Properties predicted by machine learning for materials that may not exist (not calculations)

According to ML-DFT (r2SCAN), the (100) surface of Sc2SnO5 (space group Pmc21) has a surface energy γ of 1.1 J/m^2.